ML estimates (not simulated directly):

Calculations on Hf12MgNi3O16F24 (P-1) with ML-r2SCAN yield an elastic stiffness C12 of 102 GPa. Calculations on PdMoS4 (P-6m2) with ML-r²SCAN+rVV10 and r²SCAN yield a highest piezoelectric d constant for shear deformation of 2.54 pC/N. Calculations on La3Rh3Ag2 (P-62m) with ML-r2SCAN yield an ε_2 at 1 eV excluding the intraband (Drude) term of 33.5. Calculations on Ti2Mo2Rh (I4/mmm) with ML-r2SCAN yield an elastic stiffness C13 of 132 GPa. With ML-r2SCAN, we obtain for Sc3Au3Ti8 (R-3m) a N(E_F) with SOC of 0.68 per eV per atom. With ML-r²SCAN+rVV10 shifted to the HSE06 gap, we obtain for Cs2RbNaB2Br14 (R-3) a refractive index perpendicular to the c axis at 589 nm of 1.95. Calculations on Mg2Al6B (P4/mmm) with ML-r2SCAN yield a v_t of 3.81 km s⁻¹. With ML-r2SCAN, we obtain for Mo19AlSi40 (C222) an absolute value of the spin polarization at E_F of 11.7 %.